compound, space group, functional, formation energy from the elements [eV per atom]
Cs2MgGeSe4, Fddd, ML-r²SCAN+rVV10, -1.16
SnIrSe, P2_1, ML-r²SCANh, -0.46
LaGaAl, P-6m2, ML-r²SCAN, -0.69
LiSrYZn3N4, Pc, ML-r²SCAN, -0.71